Estimates, from a fitted model

# ML-estimated thermal conductivity κ [W m⁻¹ K⁻¹]; ML-estimated Debye temperature Θ_D [kelvins]; ML-estimated polycrystalline shear modulus [GPa]; ML-estimated highest optical mode frequency [wavenumbers]
Ba2Nb9RhO26 = 1.59, 420, 59, 926
ErCu5B3WO14 = 2.35, 420, 45, 1373
Ca3AlCd3Si3As9 = 1.51, 280, 31, 434
Pb0.85Sn0.15S = 0.79, 200, 27, 157
KCsTe = 0.85, 120, 5.5, 108
Te7W3 = 4.52, 130, 17, 235
LiCrAg4S4 = 0.396, 200, 19, 399